# Learned estimates of DFT results for materials that may not exist (not calculations)

Calculations on Pu3Sc2In4S15 in P3m1 with ML-DFT-r2SCAN yield a formation energy with spin-orbit coupling of -1.43 eV/atom. Calculations on NbCoGa in P6_3/mmc with ML-DFT-r2SCAN yield an absorption of a small sphere in water (700 to 1350 nm) of 3.59 μm²/μm³. With ML-DFT-r2SCAN, we obtain for Cu2PtS4 in P-3m1 an interband ε2 (0.5 eV) of 25.9. With ML-DFT-r2SCAN, we obtain for La5Al10In3Ga2 in P4/mmm a vibrational free energy (298 K) of -28 meV/atom.